Estimated by a model fitted to DFT

film of Ni3S2(10-11) on ZrPtGe(100) by estimated r2SCAN+rVV10 -> work of separation per unit area 3.51 J/m^2
film of HfMo2(100) on KDyS2(10-14) by estimated r2SCAN+rVV10 (remark: this method failed a lab check: work of separation) -> work of separation per unit area 1.61 J/m^2
Pm-3m CsPbBr3(110) on R-3m KYS2(10-14) by estimated r2SCAN+rVV10 -> work of separation per unit area 0.34 J/m^2
Pm-3m Ni3Si(100) on P-3m1 Pd3P2S8(0001) by estimated r2SCAN+rVV10 (remark: this method failed a lab check: work of separation) -> work of separation per unit area 1.65 J/m^2
film of NiAs(10-11) on NbO(100) by estimated r2SCAN+rVV10 -> work of separation per unit area 3.37 J/m^2
P63/mmc CaIn2P2(0001) on F-43m AlAs(111)A by estimated r2SCAN+rVV10 -> work of separation per unit area 1.22 J/m^2
Pm-3m ScPt(110) on P4/nmm ThOTe(001) by estimated r2SCAN+rVV10 (remark: this method failed a lab check: work of separation) -> work of separation per unit area 0.84 J/m^2
film of SrNbO3(010) on Ag2ZnSnS4(001) by estimated r2SCAN+rVV10 (remark: this method failed a lab check: work of separation) -> work of separation per unit area 1.82 J/m^2